K3Ag3HgF8 (space group P1, #1) by ML-r2SCAN+rVV10 → predicted least direct gap 1.54 eV
ZnBe4(CN2)5 (space group I-4, #82) by ML-r2SCAN → predicted least direct gap 4.20 eV
Mg32TeSe25S6 (space group R3m, #160) by ML-HSE06 → predicted least direct gap 2.85 eV
Na3BaSr2BiAs2 (space group Amm2) by ML-HSE06 → predicted least direct gap 1.35 eV
Ga2Si2O7 (space group C2/c, #15) by ML-PBE0 → predicted least direct gap 6.79 eV
CsAmH2S3I3 (space group P-1, #2) by ML-r2SCAN+rVV10 → predicted least direct gap 0.39 eV
Ho4Zr3O12 (space group P-1, #2) by ML-r2SCAN (remark: 4f levels left out) → predicted least direct gap 4.82 eV
TlNpPS4 (space group Imma) by ML-r2SCAN+rVV10 → predicted least direct gap 1.11 eV
P44H30N4 (space group P-1, #2) by ML-HSE06 → predicted least direct gap 2.41 eV
Cd3V2O8 (space group P-31m) by ML-r2SCAN → predicted least direct gap 3.29 eV
Ge2Si2IBr (space group P3m1) by ML-HSE06 → predicted least direct gap 1.24 eV
La2YHf3S3N11 (space group P-1, #2) by ML-HSE06 → predicted least direct gap 2.66 eV
HfZr2N4 (space group C2/m, #12) by ML-HSE06 → predicted least direct gap 1.71 eV
C15H17ClO2 (space group P-1, #2) by ML-HSE06 → predicted least direct gap 4.21 eV
Ba4O2SeS (space group P2/m) by ML-r2SCAN+rVV10 → predicted least direct gap 2.22 eV
Li3ScSi2O7 (space group P2_1, #4) by ML-HSE06 → predicted least direct gap 7.05 eV
C12H18Zn3N4O18 (space group P-1) by ML-r2SCAN+U+rVV10 → predicted least direct gap 3.82 eV
SrAgSeF (space group P4/nmm, #129) by ML-HSE06 → predicted least direct gap 2.03 eV
Pb3Fe3(TeO6)(PO4)2 (space group C2/m, #12) by ML-r2SCAN → predicted least direct gap 2.02 eV
PbCrSnO6 (space group P4_2nm, #102) by ML-r2SCAN+U → predicted least direct gap 0.77 eV
MgTiVCoIr2Sb3 (space group Cm, #8) by ML-r2SCAN → predicted least direct gap 0.63 eV
SbCl3 (space group Pnma, #62) by ML-HSE06+D3 → predicted least direct gap 4.69 eV
LaAlTeO5 (space group Pbca, #61) by ML-HSE06 → predicted least direct gap 4.87 eV
Ac3BiS6 (space group R-3, #148) by ML-r2SCAN+rVV10 → predicted least direct gap 2.80 eV
K3AsO3 (space group P2_13, #198) by ML-r2SCAN+rVV10 → predicted least direct gap 4.17 eV
Bi2P4O13 (space group Immm, #71) by ML-r2SCAN+rVV10 → predicted least direct gap 5.02 eV
Ag3CrCl4 (space group Pmn21) by ML-r2SCAN+rVV10 → predicted least direct gap 1.23 eV
Sb2S6O21 (space group P-1) by ML-HSE06 → predicted least direct gap 6.18 eV
MnScCl6 (space group C2, #5) by ML-HSE06 → predicted least direct gap 1.93 eV
AgC3N2H6S (space group P-1, #2) by ML-HSE06 → predicted least direct gap 4.59 eV
HgSn(BO3)2 (space group P-1, #2) by ML-r2SCAN+U → predicted least direct gap 2.79 eV
Rb2CaSeN3Cl5 (space group P21/m) by ML-r2SCAN → predicted least direct gap 3.90 eV